Estimates for ideal, clean interfaces

At the ML-estimated r²SCAN+rVV10 level, Ru2Si(001) on top of Au(111) shows a work of separation of 2.71 J/m².
At the ML-estimated r²SCAN+rVV10 level, I4/mmm HfH2(101) on I4/mmm Bi2O2Se(112) (remark: this method failed a lab check: work of separation) shows a work of separation of 1.34 J/m².
According to ML-estimated r²SCAN+rVV10, TaB(010) on top of Zr2Se(010) has a work of separation of 3.95 J/m².
At the ML-estimated r²SCAN+rVV10 level, Bi2O2Se(101) on top of K2Se3(110) shows a work of separation of 0.44 J/m².
At the ML-estimated r²SCAN+rVV10 level, Sm2O2Te(102) on top of La2O2Te(102) shows a work of separation of 1.47 J/m².
According to ML-estimated r²SCAN+rVV10, cubic CsPbBr3(100) on top of rhombohedral GeTe(11-20) has a work of separation of 0.36 J/m².
At the ML-estimated r²SCAN+rVV10 level, Fm-3m VN(100) on P42/mnm CrO2(100) shows a work of separation of 2.34 J/m².
According to ML-estimated r²SCAN+rVV10, MnPt(110) on top of LaRu2(111) has a work of separation of 3.03 J/m².
At the ML-estimated r²SCAN+rVV10 level, I4/mmm NbGa3(101) on P6222 NbGe2(10-10) shows a work of separation of 2.94 J/m².
According to ML-estimated r²SCAN+rVV10, P-3m1 Ta2C(10-10) on Cmcm BaZnOS(110) (remark: this method failed a lab check: work of separation) has a work of separation of 3.27 J/m².
According to ML-estimated r²SCAN+rVV10, Pm-3m Cu3Au(110) on Fm-3m PtSn2(110) has a work of separation of 2.22 J/m².
According to ML-estimated r²SCAN+rVV10, CaMg2As2(10-11) on top of RbYS2(10-14) has a work of separation of 0.69 J/m².